Estimates for ideal, clean interfaces

With estimated r2SCAN+rVV10, we obtain for Fm-3m Ag(110) on P63/mmc MnTe(0001) (remark: this method failed a lab check: work of separation) a W_sep of 0.93 J/m^2.
With estimated r2SCAN+rVV10, we obtain for a hexagonal La(0001)/monoclinic Nb2Se(100) stack a W_sep of 2.12 J/m^2.
Calculations on I41/amd Sn(100) on P63/mmc YCuO2(11-20) with estimated r2SCAN+rVV10 (remark: this method failed a lab check: work of separation) yield a W_sep of 0.79 J/m^2.
With estimated r2SCAN+rVV10, we obtain for a hexagonal AuSn(10-11)/hexagonal close-packed Lu(0001) stack a W_sep of 3.15 J/m^2.